Estimates, from a fitted model

For each compound: ML-estimated shear modulus [gigapascals]; ML-estimated formation enthalpy [eV per atom]; ML-estimated thermal conductivity k [W/(cm K)]
CaBi6Te3O7 29.8 -1.23 0.0097
Dy3Al3Re 51 -0.45 0.069
Cu0.97Li0.03 47.5 -0.01 2.90
Ce3Ga4Rh3 29.6 -0.85 0.056
SrO0.4S0.6 38.3 -2.66 0.0423
Ga0.12Al0.68Co6.32W0.88 98 -0.09 0.186
Ga0.85Al0.15Te (P63/mmc, hexagonal) 15.7 -0.55 0.0455
NdCr12 77 0.11 0.100